tetragonal K₂MgH₄(001) with a rhombohedral KDyS₂(10-14) overlayer by ML-r2SCAN+rVV10 with HSE06 band edges (remark: 4f levels left out) -> valence band offset ΔEv (positive if lower in the substrate) 0.3 eV
Ca₆PdGe₂ in P-62m, hexagonal by ML-r²SCAN -> predicted band-gap energy 0.0 eV
Mg3In2Co7Sn4 in C2 by ML-r²SCAN -> compression modulus 92 GPa
Sr2CoPtN in P4/mmm by ML-r²SCAN -> formation enthalpy -0.6 eV atom⁻¹
YWN₃ in P2₁/m, monoclinic, H at an interstitial site (Hᵢ) by ML-HSE (remark: further charges may be stable) -> transition level ε(+1/0) measured from the VBM 2.3 eV
FeH₂ in Ibam, orthorhombic by ML-r2SCAN+rVV10 -> predicted band-gap energy 0.1 eV
Ca0.5Pb0.5HfO3/AgNbO3 on SrTiO3(001) by an ML model of a dielectric-dependent hybrid+SOC (remark: this method failed a lab check) -> conduction band offset ΔEc (positive if lower in the first layer) -2.5 eV
MnIr₃Fe₄ in Cmmm, orthorhombic, (041) surface by ML-r²SCAN -> electron work function 4.3 eV
Na₂CO₃ in P6₃mc, hexagonal by an ML model of an optimally tuned hybrid with spin-orbit coupling -> predicted band-gap energy 8.2 eV
Al2InSn2 in I4/mmm by ML-r²SCAN -> formation enthalpy 0.2 eV atom⁻¹
TaAu₂Al in I4/mmm, tetragonal, (101) surface by ML-r²SCAN -> specific surface energy 1.3 J m⁻²
Pnma Co2Si(101) on Cmce KO(110), fit 2 by ML-r2SCAN+rVV10 (remark: this method failed a lab check) -> work of separation (WoS) 1.4 J m⁻²
amorphous As12Ag14Se74 by ML-r2SCAN+rVV10 (remark: a learned potential made the glass) -> ΔE_form 0.0 eV atom⁻¹
Sm2Sc2Ta4Sn3Ge in Pm by ML-r²SCAN -> compression modulus 109 GPa
Hf2Fe2GeN3 in P21/m by ML-r²SCAN -> shear modulus G 89 GPa
ML Sb₂Te₃/Pb(111) interface by ML-r2SCAN+rVV10 -> unrelaxed W_sep 0.4 J m⁻²
TlNO3 in P31 by ML-HSE -> predicted band-gap energy 4.3 eV
TiMoCrAl₂C₂ in P2₁/m, monoclinic by ML-r²SCAN -> intraband plasma frequency 2.6 eV
glassy 52PbO-48TiO₂ (mol%) by ML-r²SCAN (remark: a learned potential made the glass) -> static relative permittivity 25
Ba8Cr4HgRu3O24 in P-6m2, (10-12) surface, from the bulk band edges by ML-HSE -> ionization potential 5.1 eV
Tm2Co2In in P4/mbm by ML-r²SCAN -> ρ(300 K) 58 μΩ·cm
interface of In₀.₁₈₇₅Ga₀.₈₁₂₅As₀.₂₅Sb₀.₇₅ with Ge, (001) orientation, at the in-plane lattice constant of Si₀.₇₈₁₂₅Ge₀.₂₁₈₇₅ by ML-HSE06+SOC (remark: this method failed a lab check) -> valence band offset ΔEv (positive if lower in the second layer) 0.4 eV
crystalline TaTiC₂ gate electrode on a-ZrO₂ by ML-r²SCAN (remark: a learned potential made the glass; this method failed a lab check) -> effective metal work function 4.0 eV
K0.5Ag0.5TaO3/K0.5Na0.5SbO3 on LaGaO3(001) by an ML model of a dielectric-dependent hybrid+SOC (remark: this method failed a lab check) -> conduction band offset ΔEc (positive if lower in the first layer) -1.8 eV
Rb2TlVF6 in R-3m by ML-HSE -> ε∞ 2.4
ZrOs in Pmma, (011) surface by ML-r²SCAN -> specific surface energy 2.6 J m⁻²
YRh₅ contact to AlAs(110) by ML-r2SCAN with HSE06 band edges (remark: this method failed a lab check) -> Ec − EF at the interface 0.8 eV
Ca₂AgNi₇ in P-4m2, tetragonal by ML-r²SCAN -> formation enthalpy 0.0 eV atom⁻¹
Pbcn BiVO4(010) on Fm-3m SrSe(100) by ML-r2SCAN+rVV10 with HSE06 band edges -> valence band offset ΔEv (positive if lower in the substrate) -2.4 eV
monolayer ZrSe3 on Hf(0001) by ML-r2SCAN+rVV10 with HSE06 band edges (remark: this method failed a lab check) -> Ec − EF at the interface 0.1 eV
monolayer WS2 on Sc(0001) by ML-r2SCAN+rVV10 with HSE06 band edges (remark: this method failed a lab check) -> Ec − EF at the interface 0.6 eV
Zn3Si9N14 in C2/m by ML-r2SCAN+U -> shear modulus G 114 GPa